Approximate values: calculated results with some random noise added.

What does approximate HSE06 give for the migration barrier (along [0 0 1]) of sodium hopping between interstitial positions in orthorhombic Si2N2O (Cmc21, singly positive)? 0.91 eV.
For the Al0.5Ga0.5As/GaAs(001) heterojunction with an interfacial Bi_As defect (1.56 x 10^14 cm^-2), the energy relative to the main interface site (in place of As, in the first atomic layer of GaAs) at the approximate r²SCAN level of theory is 0.10 eV.
Question: For In on Hf's site next to Ti on Hf's site in monoclinic HfO2 (P21/c), what is the binding energy (positive if they attract) (Fermi level at the conduction band's bottom) in approximate HSE06? Answer: about -0.59 eV.
Note on the tin–vacancy pair moving on the silver sublattice in fcc Ag (Fm-3m): vacancy formation energy with approximate r²SCAN is 1.20 eV.
Q: What is the approximate r2SCAN with HSE06 band edges electron barrier for WGe2 on top of ZnTe(110) (remark: this method failed a lab check: a barrier's change between two contacts on one III–V crystal; this method failed a lab check: a barrier's change between two nitrides or other such compounds on Si or Ge)? A: about 1.6 eV.
